Surrogate-model predictions

ML-HSE06 gives a B atom occupying a Be site beside a B atom occupying a Be site in wurtzite BeO (P63mc) a fixed-charge binding energy for B_Be(+1) + B_Be(+1) → B_Be–B_Be(+2) of -0.72 eV.
ML-predicted HSE06 gives a complex of F on the O site and P at a Hf site in hafnon, HfSiO4 a binding energy for E_F pinned at the conduction band's bottom of 0.62 eV.
estimated HSE06 predicts that a complex of Zn on the Y sublattice and Ag occupying one Y site at nearest-neighbour separation in cubic Y2O3 (Ia-3) has a binding energy (positive if they attract) (between neutral defects) of 1.02 eV.
ML-HSE06 predicts that a vacancy on the Ga sublattice directly beside the Al-on-Ga substitution in zinc-blende GaAs (F-43m) has a binding energy (positive if they attract) (Al_Ga(0) + v_Ga(-2) → Al_Ga–v_Ga(-2)) of 0.07 eV.
estimated HSE06 predicts that interstitial Cu with Y at a site normally held by Ca as its nearest neighbour in fluorite CaF2 has a binding energy for Y_Ca(-1) + Cu_i(-1) → Y_Ca–Cu_i(-2) of 0.14 eV.
surrogate HSE06 gives the C_O substitutional defect immediately neighbouring a single Cl atom replacing O in zincite (ZnO) an association energy for C_O(+2) + Cl_O(+1) → C_O–Cl_O(+3) of -0.62 eV.
ML-estimated HSE06 gives the nearest-neighbour configuration of an extra Li atom between lattice sites and a single Ti atom replacing Ga in β-Ga2O3 a complex binding energy with E_F at the host's own trapped hole's level of -0.38 eV.
estimated HSE06 predicts that Sr in place of one In atom next to a Zn_In substitution in bixbyite In2O3 has a binding energy (Fermi level at mid-gap) of -0.03 eV.
estimated HSE06 gives Be on C's site next to interstitial Cl in diamond (C) an energy released by the reaction Be_C(0) + Cl_i(+1) → Be_C–Cl_i(+1) of 4.41 eV.
ML-predicted HSE06 gives the N interstitial directly beside one Ti atom in place of a host Zr atom in zircon, ZrSiO4 a pair binding energy at total charge -3 of -0.35 eV.
ML-predicted HSE06 predicts that the Sb-on-Zn substitution and a single O atom replacing In on neighbouring sites in crystalline InGaZnO4, with Ga and Zn ordered in rows has a binding energy (positive if they attract) (O_In(0) + Sb_Zn(+2) → O_In–Sb_Zn(+2)) of 1.4 eV.
ML-HSE06 predicts that the nearest-neighbour pair of Al substituting for Ga and a single Mo atom replacing Ga in zinc-blende GaSb has a fixed-charge binding energy for Al_Ga(0) + Mo_Ga(+1) → Al_Ga–Mo_Ga(+1) of 0.01 eV.
ML-predicted HSE06 predicts that the Na-on-Ge substitution next to As occupying one Ge site in quartz-type GeO2 has a neutral-state association energy of 5.07 eV.
ML-estimated HSE06 gives a complex of S in place of one O atom and substitutional Ta on the Hf sublattice in o-HfO2 (Pca21) a Fermi-level-dependent binding energy at the host's own trapped hole's level of -1.14 eV.
ML-estimated HSE06 predicts that P at a site normally held by N adjacent to the P-on-N substitution in hexagonal BN has a binding energy of the complex formed via P_N(+1) + P_N(+1) → P_N–P_N(+2) of 1.06 eV.
ML-HSE06 gives Ge replacing a Zr atom paired with an extra, interstitial H atom in Hf0.5Zr0.5O2 in hafnia's polar orthorhombic form, with Hf and Zr in alternate (001) planes a binding energy (positive if they attract) (between neutral defects) of 1.3 eV.
ML-predicted HSE06 gives a Li_i interstitial beside interstitial hydrogen in wurtzite GaN (P63mc) a neutral complex dissociation energy of 1.75 eV.
ML-predicted HSE06 predicts that substitutional Pt on the Ge site in the first coordination shell of Ag substituting for Ge in α-Ge has a neutral binding energy of 1.18 eV.
ML-HSE06 predicts that the Al self-interstitial next to vanadium at an interstitial site in alpha-Al$_2$O$_3$ (R-3c) has a binding energy (positive if they attract) (Al_i(+1) + vanadium_i(-1) → Al_i–vanadium_i(0)) of 2.47 eV.
ML-predicted HSE06 predicts that Ag substituting for Si next to an Au atom occupying a Si site in silicon has a complex binding energy, Ag_Si(0) + Au_Si(-1) → Ag_Si–Au_Si(-1) of 1.71 eV.
ML-HSE06 predicts that a nearest-neighbor pair of interstitial O and Ga at a P site in zinc-blende InP has a reaction energy gain for Ga_P(+2) + O_i(0) → Ga_P–O_i(+2) of 0.58 eV.
estimated HSE06 gives a nearest-neighbor pair of a Cu_i interstitial and chlorine on the arsenic site in cubic AlAs an energy lowering upon pairing, Cl_As(0) + Cu_i(-1) → Cl_As–Cu_i(-1) of 0.82 eV.
ML-estimated HSE06 predicts that Ag on Al's site next to Zn on Al's site in rhombohedral LaAlO3 (R-3c) has a neutral binding energy of 0.43 eV.
ML-estimated HSE06 gives Fe at an interstitial site with Fe on the Al sublattice as its nearest neighbour in w-AlN a E_B (neutral) of 1.48 eV.
ML-hybrid DFT (HSE06) predicts that As on B's site next to interstitial vanadium (V, which isn't a vacancy) in cubic BAs (F-43m) has a binding energy (positive if they attract) (As_B(0) + vanadium_i(+1) → As_B–vanadium_i(+1)) of 0.98 eV.
ML-HSE06 gives the Sb_Si-Na_i pair in 3C-SiC (F-43m) a binding energy of the pair in charge state +2 of -0.41 eV.
estimated HSE06 predicts that a B_Zn substitution paired with interstitial Na in cubic ZnS has an association energy for B_Zn(+1) + Na_i(+1) → B_Zn–Na_i(+2) of -0.3 eV.
ML-predicted HSE06 gives a single Ge atom replacing Cu immediately neighbouring substitutional Na on the Cu site in cuprite Cu2O a binding energy (positive if they attract) (Ge_Cu(+1) + Na_Cu(0) → Ge_Cu–Na_Cu(+1)) of 0.2 eV.
estimated HSE06 predicts that a complex of Li substituting for Si and Re substituting for Si in α-quartz SiO2 (P3221) has a stabilization energy of the pair in Li_Si(0) + Re_Si(+2) → Li_Si–Re_Si(+2) of 2.35 eV.
estimated HSE06 gives a nearest-neighbor pair of a lithium interstitial and substitutional lanthanum on the titanium sublattice in rutile TiO2 a charge-conserving binding energy for La_Ti(-1) + Li_i(+1) → La_Ti–Li_i(0) of 0.02 eV.
ML-DFT-HSE06 gives Re on Mo's site next to interstitial vanadium (V, which isn't a vacancy) in 2H-MoS2 (P63/mmc) a pairing energy (EF at midgap, isolated defects minus complex) of -0.09 eV.
ML-predicted HSE06 gives the Sc_Si substitutional defect and the Hf-on-Si substitution side by side in zinc-blende SiGe (F-43m) (an ordered alloy) a binding energy (positive if they attract) (between neutral defects) of 0.03 eV.